These calculated values have been blurred a little, so none is exact.

For the (Mg_Hf + Zr_Hf) complex in m-HfO2, the binding energy of the complex (energy cost of separating the pair) for n-type limit, E_F = E_c expected from approximate HSE06 is about -0.21 eV.
Using approximate PBE0, we find that the binding energy of the complex (energy cost of separating the pair) for (Hf_Al-Mg_Al)^{×} from Hf_Al^{•} + Mg_Al′ for the (Hf_Al + Mg_Al) complex in θ-Al2O3 (C2/m) is 0.7 eV.
Q: What is the approximate r2SCAN energy change on moving the impurity from bulk germanium to the interface for Sn_Ge or Sn_Si at the Si0.5Ge0.5/Ge(001) heterointerface (0.78×10¹⁴ per cm²) (remark: the alloy is an ordered stand-in)? A: 0.0 eV.
The approximate HSE06 number for the migration energy barrier along the [0 0 1] direction of Au migration by the interstitial mechanism in ZrSiO4 (I41/amd, zircon-type, charge -1) is about 0.52 eV.
For the metastable (3+/2+) triple donor level above the valence band for the (Be_In + C_P) complex in ZB InP (remark: Be_In–C_P(+3) has rearranged away from the named sites), the approximate r2SCAN value is about 0.0 eV.
Density functional theory with approximate HSE06 puts the binding energy of the complex (energy cost of separating the pair) for (Nb_Mo-Se_S)′ from Nb_Mo′ + Se_S^{×} for the (Nb_Mo + Se_S) complex in 2H-MoS2 at about -0.28 eV.
Going by approximate HSE06, the partition energy ΔE_part (GaAs − Ge) for the O interstitial at the interface between GaAs and the Ge(110) substrate (1.46×10¹⁴ per cm²) should be 0.3 eV.
What does approximate HSE06 give for the binding energy of the complex (energy cost of separating the pair) for neutral defects of the (O_S + V_S) complex in 2H-MoS2? about 0.37 eV.
If approximate HSE06 is used for Se replacing As at the interface between Al0.25Ga0.75As and the GaAs(001) substrate (1.56×10¹⁴ per cm²), the resulting ΔE_seg (Al0.25Ga0.75As bulk → interface) is about 0.0 eV.
In the case of the (V_C + V_C) complex in 3C-SiC, the binding energy of the complex (energy cost of separating the pair) for neutral defects from approximate HSE06 is 1.87 eV.
Checked the approximate r2SCAN with HSE06 band edges Φ_Bp for 3C-SiC(110) with a Sc5Sn3 overlayer (remark: this method failed its lab check) and got about 2.45 eV.
For diffusion of the Zn_Ni-V_Ni complex in orthorhombic NiSi (Pnma), the migration energy barrier along the [0 1 0] direction at the approximate r2SCAN level of theory is 2.41 eV.
Q: What is the approximate r2SCAN with HSE06 band edges Φ_Bp for AlN(10-10) with a MgPd overlayer (remark: this method failed its lab check)? A: 3.7 eV.
The approximate PBE0 number for the (2-/4-) transition level above the valence band of the (Ti_Hf + V_Hf) complex in hafnium oxide (HfO2) (Pca21) (remark: Ti_Hf–v_Hf(-4) may not be converged; Ti_Hf–v_Hf can rearrange into a lower defect) is 2.10 eV.
For the E_seg (bulk → site) for In_Si at the a-Co0.50Si0.50/Si contact (plane 4, site 1, 4 Si neighbours, sample 1), the approximate r2SCAN (Ansatz, on VASP's structure, spin orbit: False) value is about -0.72 eV.
